Formula	Functional	Remark	Work of separation [J m-2]
Fm-3m Ag(100) on Fm-3m Mg2Sn(110)	ML-r2SCAN+rVV10	this method failed a lab check	1.53
P-3m1 MgO2H2(0001) grown on P-62m CaAgP(10-10)	ML-r2SCAN+rVV10	this method failed a lab check	0.80
Pm-3m RuAl(100) grown on Fdd2 Ba3P4(100)	ML-r2SCAN+rVV10	this method failed a lab check	3.52
Cmcm ZrSi2(010) grown on C2/c Y2SiO5(10-1)	ML-r2SCAN+rVV10	this method failed a lab check	1.42
Pnma PrScO3(100) grown on P63/mmc Ru(0001), lattice match 2	ML-r2SCAN+rVV10	this method failed a lab check	2.00
P42/mnm CrO2(110) on Pmc21 AlGaN2(010) [wurtzite (10-10)]	ML-r2SCAN+rVV10	this method failed a lab check	1.58
Pnma Na2S5(011) on I-4 Cu2ZnSnS4(001)	ML-r2SCAN+rVV10	this method failed a lab check	0.53
Fm-3m PbSe(100) grown on 4H SiC(0001)A	ML-r2SCAN+rVV10	this method failed a lab check	2.15
P4/nmm LaOF(101) on Cmcm ScGe2(010)	ML-r2SCAN+rVV10	this method failed a lab check	1.35
P42/mnm TaO2(110) grown on F-43m BeTe(110)	ML-r2SCAN+rVV10	this method failed a lab check	0.84
Fm-3m Au(100) on I41/a CaZnF4(001)	ML-r2SCAN+rVV10	this method failed a lab check	0.44
Im-3m Li(100) grown on P42/mnm ZnSb2O6(100), lattice match 2	ML-r2SCAN+rVV10	this method failed a lab check	4.01
Fd-3m CoCr2O4(100) grown on F-43m InP(110)	ML-r2SCAN+rVV10	this method failed a lab check	1.53
R3c LiNbO3(11-20) grown on P42/mnm SnO2(100)	ML-r2SCAN+rVV10	this method failed a lab check	2.45
Pm-3m ScPt3(111) grown on Fm-3m GeTe(100), lattice match 2	ML-r2SCAN+rVV10	this method failed a lab check	2.03
P21/m Ir4Si5(001) grown on F-43m BeTe(110)	ML-r2SCAN+rVV10	this method failed a lab check	1.10
Fm-3m BaO(100) grown on Pnma Sn2S3(001)	ML-r2SCAN+rVV10	this method failed a lab check	0.41
P6/mmm SrPd5(0001) grown on F-43m BP(110)	ML-r2SCAN+rVV10	this method failed a lab check	2.88
Pm-3m MgAu(111) grown on P63mc BeO(11-20)	ML-r2SCAN+rVV10	this method failed a lab check	0.59
I-42m V3S(110) grown on P21/c LaVO4(010)	ML-r2SCAN+rVV10	this method failed a lab check	1.48
P-3m1 MgCl2(0001) grown on Cmmm Nb5B6(010)	ML-r2SCAN+rVV10	this method failed a lab check	0.57
P4/mmm TaRu(101) grown on Pnma SnSe(100)	ML-r2SCAN+rVV10	this method failed a lab check	1.86
P-6m2 InSe(0001) grown on Fm-3m K2PtCl6(100)	ML-r2SCAN+rVV10	this method failed a lab check	0.16
P21 HfZrO4(001) [ferroelectric hafnia (100)] grown on R-3m B(10-11)	ML-r2SCAN+rVV10	this method failed a lab check	2.90